Task: estimate the ML-r2SCAN with HSE06's shift result for amorphous Ge22Se63Te15 (remark: a learned potential made the glass; this method failed a lab check).
Answer: estimated Tauc bandgap E_g 1.4 eV

Task: estimate the ML-r2SCAN with HSE06's shift result for amorphous Si0.54Hf0.46OxNy (N/(N+O) = 0.37) (remark: a learned potential made the glass; this method failed a lab check).
Answer: estimated Tauc bandgap E_g 4.1 eV

Task: estimate the ML-r2SCAN with HSE06's shift result for amorphous W0.55Al0.45O2.325 (remark: a learned potential made the glass; this method failed a lab check).
Answer: estimated Tauc bandgap E_g 4.3 eV

Task: estimate the ML-r2SCAN with HSE06's shift result for amorphous Zr77Al23 oxynitride with 50% N (remark: a learned potential made the glass; this method failed a lab check).
Answer: estimated Tauc bandgap E_g 3.1 eV

Task: estimate the ML-r2SCAN with HSE06's shift result for amorphous Si0.42Al0.41Ca0.17OxNy (N/(N+O) = 0.33) (remark: a learned potential made the glass; this method failed a lab check).
Answer: estimated Tauc bandgap E_g 5.2 eV

Task: estimate the ML-r2SCAN with HSE06's shift result for amorphous Ti77S23 oxide (remark: a learned potential made the glass; this method failed a lab check).
Answer: estimated Tauc bandgap E_g 4.0 eV

Q: What does ML-r2SCAN with HSE06's shift give for amorphous Ge11Se21Te68 (remark: a learned potential made the glass; this method failed a lab check)?
A: The estimated Tauc bandgap E_g is 0.7 eV.

Task: estimate the ML-r2SCAN with HSE06's shift result for amorphous Sn40In37Zr16Zn7 oxide (remark: a learned potential made the glass; this method failed a lab check).
Answer: estimated Tauc bandgap E_g 2.7 eV

Q: What does ML-r2SCAN with HSE06's shift give for amorphous Ga16Ge22S27Te35 (remark: a learned potential made the glass; this method failed a lab check)?
A: The estimated Tauc bandgap E_g is 0.8 eV.

Task: estimate the ML-r2SCAN with HSE06's shift result for amorphous Hf85Y13Ba2 oxide (remark: a learned potential made the glass; this method failed a lab check).
Answer: estimated Tauc bandgap E_g 5.5 eV

Q: What does ML-r2SCAN with HSE06's shift give for amorphous Hf0.61Al0.22Si0.17O1.89 (remark: a learned potential made the glass; this method failed a lab check)?
A: The estimated Tauc bandgap E_g is 5.7 eV.

Task: estimate the ML-r2SCAN with HSE06's shift result for amorphous Pb0.5Hf0.5O1.5 (remark: a learned potential made the glass; this method failed a lab check).
Answer: estimated Tauc bandgap E_g 3.2 eV